amorphous Y2O3-doped TeO2 (17 mol% Y2O3) by ML-HSE06 (remark: a learned potential made the glass) → estimated band gap E_g including band-tail states 3.7 eV
amorphous Se48Sb29Te16S7 by ML-r2SCAN+rVV10 (remark: a learned potential made the glass) → formation energy -0.1 eV/atom
(1 0 1)-oriented GeAs2 surface (Pbam), from the bulk band edges by ML-HSE06 → E_vac − E_VBM 5.2 eV
HgPb4SeS4 (R3m), point defect v_S^0, S-rich by ML-r²SCAN → defect formation enthalpy ΔH_f 1.4 eV